Compound; Symmetry; Method; Remark; Result
Hf2Pt2AlSb; I-42d, No. 122; ML-HSE; -; estimated energy band gap 1.39 eV
β-Al0.75Ga1.25O3/β-Al0.25In0.25Ga1.5O3 heterojunction on a (−201) β-AlIn0.25Ga0.75O3 substrate; -; an ML model of a dielectric-dependent hybrid + spin-orbit coupling; this method failed a lab check; conduction band lineup (β-Al0.25In0.25Ga1.5O3 measured from β-Al0.75Ga1.25O3) -0.47 eV